Rough figures, taken from calculations and perturbed at random

{"compound": "monoclinic HfO2", "system": "Mg substituting for Hf next to a Cu atom at an interstitial site", "method": "approximate HSE06", "remark": "the host may rearrange around Mg_Hf(+2)", "binding energy (positive if they attract) (Fermi level at the host's own trapped hole's level) [eV]": -0.2}